Learned estimates of DFT results for materials that may not exist (not first-principles results).

With ML-r2SCAN+rVV10, we obtain for the trigonal titanium ditelluride (0001)/stannite Cu<sub>2</sub>CdSnTe<sub>4</sub>(001) interface (remark: this method failed a lab check) a work of separation of 0.3 J/m².